Rough figures, taken from calculations and perturbed at random

compound	case	functional	remark	result
low quartz (SiO2)	1NN complex of the K interstitial with the S-on-O substitution	approximate HSE06	the host may rearrange around S_O–K_i(0)	charge-neutral pair binding energy 1.17 eV
wurtzite GaN	Ca_Ga-S_N pair	approximate HSE06	-	binding energy (positive if they attract) (Fermi level at the conduction band's bottom) 0.24 eV